Estimated by a model fitted to DFT

4H-SiC, diffusion of Si-site Ta via Si vacancies, q=+3
functional: ML-r2SCAN
migration barrier: 5.23 eV

rutile GeO$_2$, C$_{\mathrm{i}}$ migration, q=0
functional: surrogate r2SCAN
migration barrier: 1.7 eV

wurtzite BeO, diffusion of Be-site Nb via Be vacancies, q=+1
functional: estimated r2SCAN
migration barrier: 2.66 eV

anatase TiO$_2$, Ta$_{\mathrm{i}}$ migration, q=+2
functional: estimated r2SCAN
migration barrier: 1.62 eV

YOF (R-3m), Cr migration by the interstitial mechanism, rhombohedral, charge +2
functional: surrogate r2SCAN
migration barrier: 2.03 eV

θ-Al$_2$O$_3$, diffusion of Al-site Ta via Al vacancies, q=-1
functional: surrogate r2SCAN
migration barrier: 2.86 eV

Si, diffusion of Si-site As via Si vacancies, q=+1
functional: estimated r2SCAN
migration barrier: 1.15 eV

rhombohedral LaAlO$_3$, Mn$_{\mathrm{i}}$ migration, q=+3
functional: ML-HSE06
migration barrier: 1.49 eV

Mg1 O1, Bi$_{\mathrm{i}}$ migration, q=+3
functional: surrogate r2SCAN
migration barrier: 2 eV

TiSi2 (Fddd), Se migration by the vacancy mechanism, C54, on Ti's site, paired with a vacancy of Ti
functional: surrogate r2SCAN
migration barrier: 4.14 eV

Ge (Fd-3m), Hf migration by the vacancy mechanism, diamond-cubic, on Ge's site, paired with a vacancy of Ge, charge -2
functional: estimated HSE06
migration barrier: 1.76 eV

Te1 Zn1, Fe$_{\mathrm{i}}$ migration, q=+2
functional: surrogate r2SCAN
migration barrier: 0.46 eV

Cu2O (Pn-3m), Ge migration by the interstitial mechanism, cuprite, charge +4
functional: surrogate r2SCAN
migration barrier: 0.89 eV